Read every value below as a machine-learned estimate of what the stated method would give, not as a calculation or measurement. Some random noise has been added.

For the segregation energy (best interface site versus semiconductor bulk, negative values favour pile-up) for the Y3Au2/Si(001) interface with the Hf interstitial (remark: an idealized interface), the surrogate r2SCAN value is -3.20 eV.
For the binding energy (separated minus paired, all defects neutral) of a defect pair in silicon with Cl on a host lattice site next to a substitutional Au atom, surrogate HSE06 yields about 2.3 eV.
Evaluating the interfacial dopant segregation energy for an interface between Cr3Si and Si(001) containing the Hf_i defect (remark: an idealized interface) with surrogate r2SCAN gives -3.7 eV.
Note that the surrogate r2SCAN+rVV10 work of separation for the Al(111)/Ti-ended TiB2(0001) (aluminium diboride structure) stack with Cr at 5.4 atoms per nm² between the layers (remark: this method has passed no lab check, and failed one on pairs that react) is 4.49 J/m².
The predicted interfacial dopant segregation energy for interstitial F at an interface site in the VIr (relaxed from COD 2310206)/Si(111) stack (remark: an idealized interface), using surrogate r2SCAN, is -1.82 eV.
Our surrogate r2SCAN+rVV10 estimate of the film-substrate work of separation (including relaxation, with the impurity remaining on the surface where it is more stable) for an overlayer of Nb(110) on TiN(110) (rock salt structure) with 1.1e15 Al atoms per square centimetre at the buried interface (remark: this method has passed no lab check, and failed one on pairs that react) is about 3.08 J/m2.
The surrogate HSE06 data give the sequential binding energy (energy with which the preformed neutral cluster holds one further neutral interstitial) for the Ga3V cluster in Ge (Fd-3m) after capturing a single Au interstitial as about 4.6 eV.
Density functional theory with surrogate HSE06 puts the defect-defect binding energy for Sb occupying one Si site as a nearest neighbour of Nb on the Ge sublattice in SiGe, ordered as zinc blende (the real alloy is random) (remark: all defects neutral) at 1.1 eV.
The table lists the surrogate r2SCAN interface segregation energy (referenced to the dopant inside the semiconductor, negative if the best interface site attracts it) for a single Ru interstitial in the interfacial region of Tm (hcp)/SiGe(001) (remark: an idealized interface) as about -2.21 eV.
When molybdenum disilicide-type MoSi2(001) covered first with 6.5 atoms/nm² of F and then with Ta(110) (remark: this method has passed no lab check, and failed one on pairs that react) is treated with surrogate r2SCAN+rVV10, the interfacial work of separation is 1.2 J/m2.
Method: surrogate HSE06; property: binding energy (drop in energy from two distant neutral defects to one neutral pair); structure: one Mg atom in place of a host Ge atom in the first coordination shell of substitutional H on the Ge site in SiGe, ordered as zinc blende (the real alloy is random); value: about 1.52 eV.
Next is a pair of adjacent defects in SiGe, ordered as zinc blende (the real alloy is random) comprising Ru occupying one Ge site and the Sc-on-Ge substitution, where surrogate HSE06 puts the binding energy (energy released when two neutral defects form a neutral pair) at 0.5 eV.
Question: For a vacancy left by a missing Hf atom in HfZrO4 (Pc) after capturing the S interstitial, what is the binding energy (drop in energy from two distant neutral defects to one neutral pair) in surrogate HSE06? Answer: 8.8 eV.
For a cluster of one N and one Te substituted next to a vacancy in germanium, the surrogate HSE06 full dissociation energy (cost of separating the cluster into a vacancy and individual dopants, all neutral) is about 3.9 eV.
Method: surrogate HSE06; property: pair binding energy (neutral charge states, negative if unbound); structure: a defect pair in Sc2O3 with Ag at an interstitial site next to an interstitial H atom; value: 0.4 eV.
Using surrogate r2SCAN+rVV10, we find that the work of adhesion (energy per area to part the interface into relaxed surfaces, leaving the impurity where the energy is lower) for an overlayer of Pd(111) on wurtzite-type ZnO(10-10) with B at an areal density of 4.0 nm^-2 at the buried interface (remark: this method failed a lab check: a work of adhesion's change between two substrates) is about 2.64 J/m2.
Question: For the 1NN complex of interstitial Hf with B substituting for Si in SiGe (F-43m) (remark: all defects neutral), what is the binding energy in surrogate HSE06? Answer: 1.4 eV.
